A fitted model's guesses for possibly hypothetical materials (not calculations).

| crystal | method | remark | barrier height Φ$_{Bn}$ [eV] |
|---|---|---|---|
| monolayer hafnium disulfide/titanium diselenide interface | ML-r2SCAN+rVV10 with HSE06 band edges | this method failed a lab check | 0.58 |
| monolayer hafnium diselenide/zinc(10-10) interface | ML-r2SCAN+rVV10 with HSE06 band edges | this method failed a lab check | 0.24 |
| monolayer ZrS2 on PdTe2 | ML-r2SCAN+rVV10 with HSE06 band edges | this method failed a lab check | 0.30 |
| monolayer indium monoselenide/hafnium ditelluride interface | ML-r2SCAN+rVV10 with HSE06 band edges | this method failed a lab check | 0.81 |
| monolayer bismuth oxybromide/dicalcium nitride interface | ML-r2SCAN+rVV10 with HSE06 band edges | this method failed a lab check | -0.67 |
| monolayer phosphorene on Bi(01-12) | ML-r2SCAN+rVV10 with HSE06 band edges | this method failed a lab check | 0.48 |
| monolayer bismuth oxychloride/magnesium(0001) interface | ML-r2SCAN+rVV10 with HSE06 band edges | this method failed a lab check | -0.46 |
| monolayer zirconium trisulfide/niobium diselenide interface | ML-r2SCAN+rVV10 with HSE06 band edges | this method failed a lab check | 1.06 |